Note: every value here is a machine-learned estimate of the named method's result; none was calculated or measured. Some random noise has been added.

When a vacancy whose nearest neighbours include one B in diamond-cubic Ge after capturing interstitial carbon (remark: all defects neutral) is treated with surrogate HSE06, the interstitial-to-cluster binding energy is 4.8 eV.
For the binding energy (positive if they attract) (between neutral defects) of the (Mg_Ge–Au_i) defect complex in zinc-blende SiGe (ordered arrangement of the alloy atoms), surrogate HSE06 yields about 2.9 eV.
For reference, the surrogate HSE06 trapping energy (energy released when the neutral cluster binds one more neutral interstitial) for the defect in silicon (Si) made by adding the Zr_i defect to a vacancy with one Zn on neighbouring lattice sites is 3.45 eV.
Estimated complex binding energy for neutral pair from neutral constituents (> 0 is attractive) for the Hf(i)–O(Si) center in zinc-blende SiGe (ordered alloy) (surrogate HSE06): 3.5 eV.
When a vacancy with one Al and one Zn on neighbouring lattice sites in diamond cubic Si (remark: all defects neutral) is treated with surrogate HSE06, the total binding energy is 3.3 eV.
